Crystal  Space group  Case  Theory  Remark  Result
Hf4AuAs  I422  -  ML-DFT-r2SCAN  -  B_0 146 GPa
orthorhombic LaOS(201)/tetragonal RbN3(101)  -  -  ML-r2SCAN+rVV10 with HSE06 band edges  -  barrier height for holes going from LaOS to RbN3 2.00 eV
Ca15Ge6B2N20  Pm  nitrogen self-interstitial (N_i)  ML-r2SCAN with HSE06 band edges  further charges may be stable  (0/1+) donor level above the valence band 0.88 eV
Mg2TiZrN4  R-3m  -  ML-DFT-r2SCAN  -  B_0 201 GPa
SrMg2FeH8  P-3m1  -  ML-DFT-HSE06  -  high-frequency dielectric constant ε_∞ 3.92
Tb3BP3S13  Cmmm  terbium antisite on the sulfur site (Tb_S)  ML-r2SCAN+rVV10 with HSE06 band edges  further charges may be stable; 4f levels left out  (0/1+) donor level above the valence band 1.94 eV
amorphous In36Ga28Sn25Zn11 oxide  -  -  ML-r2SCAN+rVV10  a learned potential made the glass  density ρ 6.31 g/cm^3
β-Al0.25In0.25Ga1.5O3/β-AlGaO3 on a (001) β-In0.5Ga1.5O3 substrate  -  -  an ML model of a dielectric-dependent hybrid + spin-orbit coupling  this method failed a lab check  barrier height for holes going from β-Al0.25In0.25Ga1.5O3 to β-AlGaO3 0.10 eV
CsNaWOF6  Cmc21  W and Na on each other's sites, charge: 0  ML-DFT-r2SCAN  -  energy cost of swapping two nearby atoms 4.42 eV
Cs2RbP  P63/mmc  -  ML-r2SCAN+rVV10  -  effective mass of a hole (m*_h) 1.87 m_e
a-P-Si-Sc-O-N (cation ratio P:Si:Sc = 66:17:17, N/(N+O) = 0.3)  -  -  ML-r2SCAN+rVV10  a learned potential made the glass  per-atom formation energy -2.20 eV/atom
interface between Sn(100) and scheelite-structured CaWO4(001)  -  -  ML-r2SCAN+rVV10 with HSE06 band edges  -  electron injection barrier 1.16 eV